Machine-learning estimates for known or invented materials (not calculations).

Compound & Theory & Remark & Effective gate work function φ$_m$,eff [eV] \\
\hline
CrZr on amorphous ZrO2 & ML-r²SCAN & a learned potential made the glass; this method failed a lab check & 3.7 \\
largely disordered NiTi deposited on a-ZrO$_2$ & ML-r²SCAN & a learned potential made the glass; this method failed a lab check & 3.7 \\
Bi3Hf on amorphous HfO2 & ML-r²SCAN & a learned potential made the glass; this method failed a lab check & 3.8 \\
Nb$_3$Al deposited on a-Al$_2$O$_3$ & ML-r²SCAN & a learned potential made the glass; this method failed a lab check & 3.8 \\
CoNi deposited on a-HfSiO$_4$ & ML-r²SCAN & a learned potential made the glass; this method failed a lab check & 4.5 \\
Zr$_3$Zn deposited on a-HfO$_2$ & ML-r²SCAN & a learned potential made the glass; this method failed a lab check & 3.5 \\
SiZr deposited on a-SiO$_2$ & ML-r²SCAN & a learned potential made the glass; this method failed a lab check & 3.8 \\
Ga$_3$Pt deposited on a-ZrO$_2$ & ML-r²SCAN & a learned potential made the glass; this method failed a lab check & 3.9 \\
largely disordered Pb3Al on amorphous Al2O3 & ML-r²SCAN & a learned potential made the glass; this method failed a lab check & 3.9 \\
Ni3Al on amorphous HfSiO4 & ML-r²SCAN & a learned potential made the glass; this method failed a lab check & 4.4 \\
Ba$_3$Cr deposited on a-Al$_2$O$_3$ & ML-r²SCAN & a learned potential made the glass; this method failed a lab check & 3.3 \\
Ba3In on amorphous HfO2 & ML-r²SCAN & a learned potential made the glass; this method failed a lab check & 3.2 \\
largely disordered La$_3$Ru deposited on a-Al$_2$O$_3$ & ML-r²SCAN & a learned potential made the glass; this method failed a lab check & 3.2 \\
Cr$_3$Ta deposited on a-Al$_2$O$_3$ & ML-r²SCAN & a learned potential made the glass; this method failed a lab check & 4.0 \\
Re$_3$Ir deposited on a-HfO$_2$ & ML-r²SCAN & a learned potential made the glass; this method failed a lab check & 4.3 \\
crystalline NbTaC$_2$ deposited on a-SiO$_2$ & ML-r²SCAN & a learned potential made the glass; this method failed a lab check & 4.0 \\
Bi$_3$Fe deposited on a-HfSiO$_4$ & ML-r²SCAN & a learned potential made the glass; this method failed a lab check & 4.4 \\
Mo$_3$Ga deposited on a-HfSiO$_4$ & ML-r²SCAN & a learned potential made the glass; this method failed a lab check & 4.2 \\
crystalline Ir$_3$Re deposited on a-HfO$_2$, with 4.5 O/nm² at the interface & ML-r²SCAN & a learned potential made the glass; this method failed a lab check & 5.4 \\
Mg$_3$Mo deposited on a-ZrO$_2$ & ML-r²SCAN & a learned potential made the glass; this method failed a lab check & 3.6 \\
Al$_3$Pd deposited on a-ZrO$_2$ & ML-r²SCAN & a learned potential made the glass; this method failed a lab check & 3.6 \\
Pb$_3$Cd deposited on a-HfO$_2$ & ML-r²SCAN & a learned potential made the glass; this method failed a lab check & 4.0 \\
crystalline BiN deposited on a-ZrO$_2$ & ML-r²SCAN & a learned potential made the glass; this method failed a lab check & 4.1 \\
largely disordered LuPt deposited on a-HfO$_2$ & ML-r²SCAN & a learned potential made the glass; this method failed a lab check & 3.5 \\